Neural-network predictions for known or invented materials.

ML-DFT-r2SCAN run on Co3Cu12Hf3IrMn15 (I-43m, no. 217) finished: ω_p = 2.11 eV
ML-DFT-r2SCAN run on SrLa2YFe (P4/nbm), (101) surface finished: surface energy = 0.69 J/m2
ML-r2SCAN+rVV10 with HSE06 band edges run on C2/m NbAs2 (20-1) deposited on P-4m2 HgCdTe2 (001) [zincblende (100)] (remark: this method failed a lab check) finished: n-type Schottky barrier height = -0.03 eV
ML-r2SCAN+rVV10 run on film of Pnma PdGe (111) on Pnma AlO2H (100) (remark: this method failed a lab check) finished: W_sep = 0.48 J/m2
ML-DFT-r2SCAN run on La2O6W (I4_1/acd, no. 142) finished: shear elastic modulus = 50 GPa
ML-DFT-r2SCAN run on CrLaSi (I4_1md, no. 109), Cr–Si exchange defect, charge: 0 finished: formation energy of a pair of neighbouring anti-site defects = 1.42 eV
ML-r2SCAN+rVV10 run on film of Fm-3m SrSe (100) on Fm-3m Cu (111), lattice match 3 (remark: this method failed a lab check) finished: W_sep = 1.07 J/m2
ML-r2SCAN+rVV10 run on As2C5Hf6 (P-3m1, no. 164) finished: E_f = -0.98 eV atom⁻¹
ML-DFT-r2SCAN run on potassium yttrium polyphosphate (C2/m, no. 12) finished: electron band mass = 0.56 m0
ML-DFT-r2SCAN run on Al4Au3IrLa2 (P-4m2, no. 115) finished: E_f = -0.85 eV atom⁻¹
ML-r2SCAN+rVV10 run on amorphous Hf0.45Al0.31Ta0.24O1.97 (remark: a learned potential made the glass) finished: per-atom formation energy = -3.40 eV atom⁻¹
ML-r2SCAN+rVV10 with HSE06 band edges run on Cmc2_1 Ag5SbS4 (110)/Fm-3m Li2Se (111) heterointerface, lattice match 3 finished: valence band offset (film relative to the substrate) = -0.04 eV
an ML model of a dielectric-dependent hybrid + SOC run on β-AlxIn1−xGaO3 (x = 0.5)/β-Al0.5In0.25Ga1.25O3 heterojunction grown on β-Sc2O3(001) (remark: this method failed a lab check) finished: conduction band offset (second layer relative to the first layer) = 0.24 eV
ML-DFT-r2SCAN run on Co3Cu3La3Pd7Sb2 (Cmcm, no. 63) finished: ω_p = 2.41 eV
ML-r2SCAN+rVV10 run on 1L WSe2 on an Ag (111) electrode finished: work per unit area to rigidly separate the interface = 0.64 J/m2
ML-r2SCAN+rVV10 on a learned potential's paths run on ordered Mg0.1Zn0.9Te0.7S0.3 (I4/m, no. 87), Mg diffusion via vacancies, ion charge: 2, path: the easiest finished: barrier height for migration = 1.24 eV
ML-r2SCAN+U+rVV10 run on Br6RbVY (P-31c, no. 163), T = 300 K finished: lattice thermal conductivity without isotope scattering = 0.78 W/m·K
ML-RPBE run on Ge2Ni19(0001) slab (P-3, no. 147) finished: N adsorption energy (RPBE) = -0.03 eV
ML-DFT-r2SCAN run on Ca3FeMn2Sc6 (R-3m, no. 166) finished: E_f = 0.08 eV atom⁻¹
ML-DFT-r2SCAN run on FeO8S2(111) slab (Cm, no. 8), from the bulk band edges finished: ionization potential = 8.73 eV
ML-r2SCAN with HSE06 band edges run on Nb3Sn on Si(001), with segregated Ti (remark: this method failed a lab check) finished: n-type Schottky barrier height = 0.35 eV
ML-r2SCANh run on Ga2NbO10SbSr2 (I-42m, no. 121) (remark: without LO-TO splitting) finished: highest phonon wavenumber at q = 0 (without LO–TO splitting) = 844 cm-1
ML-r2SCAN+rVV10 run on amorphous P0.46Zr0.34Ti0.2O2.23 (remark: a learned potential made the glass) finished: volumetric mass density = 3.62 g/cm^3
ML-DFT-r2SCAN run on BaBe2(PO4)2 (R-3m) finished: hole effective mass m_p* = 2.94 m0